Estimates for ideal, clean interfaces

compound  theory  remark  work of separation [J/m²]
I-42m Ag2BaGeS4(001) on P41212 SiO2(001)  ML-estimated r²SCAN+rVV10  -  1.6
TiN(001) on C-ended Ti3AlC(001) (antiperovskite structure)  ML-estimated r²SCAN+rVV10  this method has passed no lab check, and failed one on pairs that react  3.04